According to ML-r2SCAN, Mg3Fe3BiO10 (P-1) (remark: without LO-TO splitting) has a highest-frequency Γ mode without LO–TO splitting of 651 cm⁻¹. According to ML-r2SCAN, Cr3Na4Rb3BO14 (P1, No. 1) (remark: without LO-TO splitting) has a highest-frequency Γ mode without LO–TO splitting of 1092 cm⁻¹. According to ML-HSEsol, HgSO4 (P2/c) (remark: without LO-TO splitting) has a highest-frequency Γ mode without LO–TO splitting of 1244 cm⁻¹. According to ML-r2SCAN, the calcium chromium nitride Ca3CrN4 (P6_3/mcm, No. 193) (remark: without LO-TO splitting) has a highest-frequency Γ mode without LO–TO splitting of 941 cm⁻¹. At the ML-r2SCAN level, RaZrSi2S7 (C2) (remark: without LO-TO splitting) shows a highest-frequency Γ mode without LO–TO splitting of 575 cm⁻¹. At the ML-HSE06 level, the barium radium manganese telluride Ba7RaMn4Te12 (P-1, No. 2) (remark: without LO-TO splitting) shows a highest-frequency Γ mode without LO–TO splitting of 190 cm⁻¹. At the ML-r2SCAN level, terbium scandate (Cmcm, No. 63) (remark: without LO-TO splitting) shows a highest-frequency Γ mode without LO–TO splitting of 677 cm⁻¹. According to ML-r2SCAN+U, SO5As (P6_3/m, No. 176) (remark: without LO-TO splitting) has a highest-frequency Γ mode without LO–TO splitting of 1258 cm⁻¹. According to ML-r2SCANh, Ag2HgSnTeS3 (P1) (remark: without LO-TO splitting) has a highest-frequency Γ mode without LO–TO splitting of 336 cm⁻¹. At the ML-r2SCAN level, the Rh-Pd-Pt compound Rh6PdPt5 (P-3m1, No. 164) (remark: without LO-TO splitting) shows a highest-frequency Γ mode without LO–TO splitting of 233 cm⁻¹. At the ML-r2SCAN level, Ag2VMgP3O12 (Pnma, No. 62) (remark: without LO-TO splitting) shows a highest-frequency Γ mode without LO–TO splitting of 1217 cm⁻¹. At the ML-HSEsol level, the silver calcium aluminum telluride AgCa2AlTe4 (I-42m, No. 121) (remark: without LO-TO splitting) shows a highest-frequency Γ mode without LO–TO splitting of 308 cm⁻¹.